Calculated results with some random noise added

We ran approximate HSE06 on a Mg dopant on a Hf site next to a C dopant on an O site in ferroelectric orthorhombic HfO2 (remark: the host may rearrange around C_O(+6); C_O(+6) may not be converged; the host may rearrange around Mg_Hf(+1)) and found that its pair binding energy (Fermi level at the host's own trapped hole's level, isolated defects minus complex) is 0.73 eV. We ran approximate HSE06 on a C monovacancy next to a F dopant on a C site in 4H-SiC (P6_3mc, hexagonal) and found that its pair binding energy (F_C^{+1} + V_C^{0} → (F_C–V_C)^{+1}, isolated defects minus complex) is 1.25 eV. We ran approximate HSE06 on In on Ga's site next to interstitial Ga in β-Ga2O3 (C2/m) and found that its pair binding energy (neutral pair from neutral constituents, isolated defects minus complex) is 0.13 eV. When a Si dopant on a Zr site next to a Nb dopant on a Zr site in baddeleyite (ZrO2) is calculated with approximate HSE06 (remark: some electrons of Si_Zr(-2) may be the host's own), the pair binding energy (Fermi level at the conduction band minimum, isolated defects minus complex) is -0.13 eV.